Estimates, from a fitted model

Table. ML-estimated bulk modulus [gigapascals].
NaFe4Si12 141
BRh2 248
Rh3PdNi3Cr3 195
HoS4 [P4/mbm, tetragonal] 46.5
AuVO4 [I41/amd, tetragonal] 46.5
Na3InF6 41.8
TiBa2SiO6 102
NiH2SeO5 54
Co2Zr2Mg 100
MgH4Pb2Cl2O4 32.9
Si0.6Ge2.4H2 25.7
Ni3MgGe 139
Li0.5Rb0.5Zn2GaO4 98
CeIn2Al2 67
Mg3Sb1.4925Bi0.3483Ga0.1492Te0.01 43.4
V0.8245Ni0.1455Sb2 94
Na4B2Ir2C2O13 63
Ni3As 177
MnRb2As2H2O8F2 33.9
AuBa2ClO4 54
Sr12Ti2O3F26 66
RhBiY 103
Gd2MgO4 134
CoLi4H6 34.1
HgS2N2 18.9
YbF2 84
Be10Ge3O16 165
Ce4Ge3O4 89
Hf4O3 209
Ca0.97Sn0.078Ti0.442Si1.5O5 124
Mn2P2S7 31.6
La2TaS2 94